Surrogate-model predictions

According to ML-estimated DFT-HSE06, Sb on W's site next to Ti on W's site in 2H-WSe2 (P63/mmc) (remark: shallow levels aren't counted) has an ε(-2/-3) − Ev of 1.12 eV.
According to estimated DFT-HSE06, O on Hf's site next to W on Hf's site in HfO2 (Pca21) (remark: shallow levels aren't counted) has an ε(+4/+3) − Ev of 0.73 eV.